ML-r2SCAN predicts that the (212) surface of Ag3W (P4/mmm) has a WF of 4.3 eV.